## monoclinic ZrTeSe2 in P21/m
ML-r2SCAN+rVV10 results
cohesive energy of the solid: 4.6 eV atom⁻¹

## rhombohedral Zn2Ti3O8 in R32
ML-r²SCAN results
cohesive energy of the solid: 5.8 eV atom⁻¹

## tetragonal LaY3Ba2 in P4/mmm
ML-r²SCAN results
cohesive energy of the solid: 3.3 eV atom⁻¹

## tetragonal KNaCa2Re2O10 in P4/nmm
ML-r²SCAN results
cohesive energy of the solid: 5.5 eV atom⁻¹

## tetragonal RaNH in I4mm
ML-r²SCAN results
cohesive energy of the solid: 3.5 eV atom⁻¹

## Sr3Ga2Si4As2 in I-4m2
ML-r²SCAN results
cohesive energy of the solid: 3.8 eV atom⁻¹

## cubic FrPtGa3 in Pm-3m
ML-r²SCAN results
cohesive energy of the solid: 3.4 eV atom⁻¹

## triclinic Bi2CuH11 in P-1
ML-r²SCAN results
cohesive energy of the solid: 2.3 eV atom⁻¹

## monoclinic Cs2ZrTeIN3 in Cm
ML-r2SCAN+rVV10 results
cohesive energy of the solid: 4.2 eV atom⁻¹

## orthorhombic Sr3Y2P4 in Pmc21
ML-r²SCAN results
cohesive energy of the solid: 4.5 eV atom⁻¹

## orthorhombic Ru3Ir2In2 in C222
ML-r2SCAN+rVV10 results
cohesive energy of the solid: 5.8 eV atom⁻¹

## orthorhombic AcZn2 in Imma
ML-r²SCAN results
cohesive energy of the solid: 2.5 eV atom⁻¹

## tetragonal ScMgInSn2 in I-4m2
ML-r²SCAN results
cohesive energy of the solid: 3.2 eV atom⁻¹

## cubic Ba4ZrSb4 in P-43n
ML-r2SCAN+rVV10 results
cohesive energy of the solid: 4.1 eV atom⁻¹

## Y3Ag3Al8 in Immm
ML-r²SCAN results
cohesive energy of the solid: 4.0 eV atom⁻¹

## hexagonal Ti4ZnGeN2 in P-6m2
ML-r²SCAN results
cohesive energy of the solid: 5.4 eV atom⁻¹

## trigonal La6AgPd2Pt3 in P-3m1
ML-r²SCAN results
cohesive energy of the solid: 5.2 eV atom⁻¹

## triclinic MgBeAlZnGaS6 in P1
ML-r2SCAN+rVV10 results
cohesive energy of the solid: 4.1 eV atom⁻¹

## Sc4BiPtBr4 in P2/c
ML-r²SCAN results
cohesive energy of the solid: 4.4 eV atom⁻¹

## trigonal Sr2CaTe3 in P-3m1
ML-r2SCAN+rVV10 results
cohesive energy of the solid: 4.3 eV atom⁻¹

## Ce3Cd2As6 in P-1
ML-r²SCAN results
cohesive energy of the solid: 3.9 eV atom⁻¹

## monoclinic Zr3Sc6SnGe3Os3 in Pm
ML-r²SCAN results
cohesive energy of the solid: 5.8 eV atom⁻¹

## monoclinic SrBi4S7 in C2/m
ML-r²SCAN results
cohesive energy of the solid: 3.4 eV atom⁻¹

## Sc3Co6Al2 in Im-3m
ML-r²SCAN results
cohesive energy of the solid: 4.6 eV atom⁻¹